K0.5Ag0.5TaO3/NaSbO3 heterostructure (substrate: LaAl0.75Lu0.25O3(001)) by an ML model of a dielectric-dependent hybrid + SOC (remark: this method failed a lab check) → CBO (NaSbO3 relative to K0.5Ag0.5TaO3) -1.00 eV